Values estimated by a neural network for possibly hypothetical materials

| Formula | Symmetry | Method | Intensity reflection coefficient at 633 nm [%] |
|---|---|---|---|
| Sr2Pd2Y | Immm, no. 71 | ML-DFT-r2SCAN | 54.6 |
| Mg2HfPd3 | P4/mmm, no. 123 | ML-DFT-r2SCAN | 62.7 |